Values estimated by a neural network for possibly hypothetical materials.

ML-DFT-r2SCAN run on alpha-W, dilute solid solution of aluminum finished: enthalpy of solution from the pure element = 0.0 eV